These calculated values have been blurred a little, so none is exact.

We consider vacancy-assisted diffusion of substitutional Pd on Ta sites in bcc Ta, for which the approximate DFT (r2SCAN) solute-vacancy binding energy (positive = attractive) is about 0.3 eV.
System: substitutional P on Ge or Si sites at the Si0.5Ge0.5/Si(111) interface (sheet concentration of 1.95×10¹⁴ atoms/cm²) (remark: the alloy is an ordered stand-in); functional: approximate DFT (r2SCAN); dopant segregation energy (interface minus Si bulk): about 0.03 eV.
If you need the energy of segregation from the bulk for the P impurity occupying Si site 1 in atomic plane 1 of an amorphous Ti0.50(Si,Ge)0.50 contact to Si0.5Ge0.5 (sample 3, neighbouring atoms: 1 Ti, 1 Ge and 2 Si), approximate r2SCAN (VASP, unrelaxed, cells: 4, k points: 2) gives about -1.17 eV.
The approximate hybrid DFT (HSE06) value of the band offset CBM(In0.5Al0.5As) − CBM(In0.5Ga0.5As) for the In0.5Al0.5As/In0.5Ga0.5As(001) interface is about 0.70 eV.
Method: approximate r2SCAN with HSE06 band edges; property: barrier height ΦBp; structure: the Ru/InAlAs2(001) interface (remark: this method failed a lab check: a barrier's change between two contacts on one III–V crystal; this method failed a lab check: a barrier's change between two nitrides or other such compounds on Si or Ge); value: 0.5 eV.
The approximate hybrid DFT (HSE06) partition energy in In0.5Al0.5As relative to InP for germanium sitting on aluminum or indium sites where the In0.5Al0.5As layer meets the underlying InP(001) (sheet concentration of 1.43×10¹⁴ atoms/cm²) is about -0.01 eV.
Based on approximate DFT (r2SCAN), the partition energy in Al0.5Ga0.5As relative to GaAs for Sc in place of Al or Ga at the interface of Al0.5Ga0.5As on GaAs(001) (1.56×10¹⁴ per cm²) is estimated at about -0.15 eV.
For the energy of segregation from the bulk of substitutional Al on Ge site 3 of plane 3, with 2 Ge and 2 Si nearest neighbors, in sample 10 of an amorphous Ti0.50(Si,Ge)0.50 contact to Si0.5Ge0.5, approximate HSE06 + SOC yields about -0.52 eV.
System: migration of the F interstitial in β-Ga2O3 (+1 charge state) (remark: The lowest form's or the saddle's largest moves, in the smaller cell and then in HSE06, add up to over 0.8 Å, so HSE06's value is less sure; At the highest saddle the closed shell isn't the lowest electronic state); functional: approximate hybrid DFT (HSE06); migration barrier Em in the [0 1 0] direction: 2.33 eV.
Note that the approximate hybrid DFT (HSE06) binding energy (positive = bound) for neutral defects for Ti on Al's site next to interstitial H in wurtzite AlN (P63mc) is about 2.5 eV.
With approximate r2SCAN+rVV10, the W_sep for Cu3Sn(100)/Fe2O3(01-12) (remark: this method failed a lab check: work of separation) is 1.5 J/m^2.
Checked the approximate r2SCAN (Ansatz, on a learned potential's structure, grain ang: 15, mesh ang: 45, relaxed ang: 11) GB segregation energy E_seg per defect for the W Σ13(134) GB with interstitial H at site 2 and got about -0.9 eV.
For the band offset VBM(PbZrO3) − VBM(NaInS2) of PbZrO3(100)/NaInS2(10-14), approximate r2SCAN+rVV10 with HSE06 band edges yields about 0.17 eV.
Here the band offset CBM(In0.5625Al0.4375As0.3125P0.6875) − CBM(Zn0.5Cd0.5S) for Zn0.5Cd0.5S/In0.5625Al0.4375As0.3125P0.6875 on Ge0.96875Sn0.03125(110) (remark: this method failed a lab check: barrier for electrons) is given by approximate HSE06 + SOC as 0.27 eV.
At the approximate PBE0 level, the binding energy (positive = bound) for (Ge(La)-N(O)) (q = +5) formed from Ge(La) (q = +1) + N(O) (q = +4) for a Ge–N defect pair (Ge(La)–N(O)) in A-La2O3 (remark: Ge_La–N_O(+5) may not be converged; N_O(+4) may not be converged) is 0.83 eV.
Entry for vacancy-assisted diffusion of substitutional In on Ti sites in titanium nitride (TiN): approximate DFT (r2SCAN) three-dimensional migration energy = about 3.66 eV.
We consider substitutional As on Si site 1 of plane 2, with 4 Si nearest neighbors, in sample 1 of an amorphous Ti0.50Si0.50 contact to Si, for which the approximate r2SCAN (VASP, relaxed) energy of segregation from the bulk is about -0.62 eV.
With the approximate hybrid DFT (HSE06) functional, the transition level (5-/6-) below Ec for a La–Ta defect pair (La(Hf)–Ta(Hf)) in ferroelectric orthorhombic HfO2 (remark: some electrons of La_Hf–Ta_Hf(-5) may be the host's own; La_Hf–Ta_Hf(-5) may not be converged; some electrons of La_Hf–Ta_Hf(-6) may be the host's own; La_Hf–Ta_Hf(-6) may not be converged) works out to about 0.7 eV.
